Approximate values from a learned model for possibly hypothetical materials (not simulated directly):

Ra4TiO6 (R-3c) was studied in ML-DFT (r2SCAN), where its hole effective mass equals 1.92 mₑ.
Within ML-r2SCAN with HSE06's shift, amorphous Hf59Ba32Ti9 oxide (remark: a learned potential made the glass; this method failed a lab check) is found to have a predicted optical band gap E_g from the Tauc plot of 4.79 eV.
ReTl on amorphous ZrO2 was studied in ML-DFT (r2SCAN) (remark: a learned potential made the glass), where its unrelaxed W_sep equals 0.36 J m⁻².
Within ML-DFT (r2SCAN), LiV2WS6 (Pca21) is found to have a predicted energy band gap of 0.07 eV.
Within ML-DFT (r2SCAN), amorphous Ge0.12Sb0.38Te0.28S0.22 (remark: a learned potential made the glass) is found to have a static dielectric constant ε_0 of 33.5.
a Zr2Ni (101)/tetragonal HfO2 (001) junction was studied in ML-r2SCAN+rVV10 (remark: this method failed a lab check), where its W_sep equals 2.38 J m⁻².
Within ML-HSE06 + spin-orbit coupling, an In0.5625Ga0.4375As/In0.4375Al0.5625As heterostructure on InAs(001) (remark: this method failed a lab check) is found to have a CBO (In0.4375Al0.5625As − In0.5625Ga0.4375As) of 0.63 eV.
CrCo2NiGe3C (P212121) was studied in ML-DFT-PBEsol, where its shear modulus of elasticity equals 91 GPa.
Within ML-DFT (r2SCAN), the (1 0 -1) surface plane of Al7O2F17 (C2) (from the bulk band edges) is found to have an ionization potential of 10.20 eV.
amorphous Hf59Al32Cr9 oxide was studied in ML-r2SCAN+rVV10 (remark: a learned potential made the glass), where its Young's modulus E equals 146 GPa.
Within ML-DFT (r2SCAN), amorphous Si45La38Y17 oxide (remark: a learned potential made the glass) is found to have a predicted energy gap including band tails of 4.53 eV.
Ca6Mg2P2Te5 (R-3m) was studied in ML-r2SCAN+rVV10, where its bulk modulus B_0 equals 46.8 GPa.
a β-Al0.5In0.25Ga1.25O3/β-Al1.5In0.5O3 heterostructure on β-Al1.25Ga0.75O3(001) was studied in an ML model of a dielectric-dependent hybrid + spin-orbit coupling (remark: this method failed a lab check), where its VBO (β-Al0.5In0.25Ga1.25O3 − β-Al1.5In0.5O3) equals 0.30 eV.
Within ML-DFT (r2SCAN), the a-HfO2/NbSi3 interface, with 4.5 O/nm² at the interface (remark: a learned potential made the glass; this method failed a lab check) is found to have a Φ_m,eff of 3.91 eV.
Ba2Y3Ti3NbO15 (P3c1) was studied in ML-DFT (r2SCAN), where its electronic dielectric permittivity ε_el (r2SCAN meta-GGA) equals 4.91.
The (100) surface of Fr2SnTeS2 (C2/m) was studied in ML-DFT (r2SCAN), where its ionization potential equals 4.44 eV.
Within ML-r2SCAN with HSE06 band edges, an interstitial H atom (H_i) in RbZn2(BO3)Cl2 (R32) (in the growth that favours it most) (remark: further charges may be stable) is found to have an E_form (E_F at midgap) of 1.36 eV.
a NaSbO3/La0.5Y0.5Sc0.5In0.5O3 heterostructure on SrHf0.25Ti0.75O3(001) was studied in an ML model of a dielectric-dependent hybrid + spin-orbit coupling (remark: this method failed a lab check), where its CBO (La0.5Y0.5Sc0.5In0.5O3 − NaSbO3) equals 3.95 eV.
C23H29O4P (P1) was studied in ML-r2SCAN, with HSE06's ε∞, where its static dielectric constant equals 3.62.
CaCoF4 (Pc) was studied in ML-r2SCAN+U+rVV10, where its heat of formation equals -3.28 eV/atom.
Within ML-r2SCAN+rVV10, amorphous ScPBOxNy (Sc:P:B = 48:35:17, O:N = 91:9) (remark: a learned potential made the glass) is found to have a Young's modulus E of 88 GPa.
Within ML-DFT (r2SCAN), Al2Cu11S10 (Cmm2) is found to have a heat of formation of -0.48 eV/atom.
Within ML-r2SCAN, quasi-harmonic to first order, V9Si8O23F4 (P-1) is found to have a r²SCAN orientation-averaged coefficient of linear thermal expansion at 300 K of 5.9 ×10⁻⁶ K⁻¹.
MoP (0001) deposited on B4C (010) was studied in ML-r2SCAN+rVV10 with HSE06 band edges (remark: this method failed a lab check), where its Φ_Bn equals 2.37 eV.